Surrogate-model predictions (not calculations)

compound; space group; method; E_surf [J/m^2]
GaSb15Br48(021) surface; Cm; ML-r2SCAN+rVV10; 0.16